Within ML-r²SCAN, Pt8IrBi2 [C2/m] is found to have an ε″ (interband, 5 eV) of 7.0.
Within ML-r²SCAN, Ti5WRe6 [Immm] is found to have a transport spin polarization of -5 %.
LiInAlGeAs [R3m] was studied in ML-r2SCAN+rVV10, where its atomic volume equals 22 Å³/atom.
Within ML-r2SCAN+rVV10, Zr0.8Mg0.11Al0.09OxNy glass (N/(N+O) = 0.05) (remark: a learned potential made the glass) is found to have an average bond distance of 2.10 angstrom.
Within ML-r2SCAN + SOC, Na2GeTe2S [Cmc2_1] is found to have a k-linear conduction-band spin-splitting coefficient of 0.347 eV Å.
Within ML-r²SCAN, Lu2Al2In [P4/mbm] is found to have an ε″ (interband, 1.25 eV) of 30.
Within ML-r²SCAN, Ca4Ni [Pm-3m] is found to have an ε″ (interband, 1.5 eV) of 14.
PrTi2Al20 [Fd-3m] was studied in ML-r²SCAN, where its ε″ (interband, 0.5 eV) equals 172.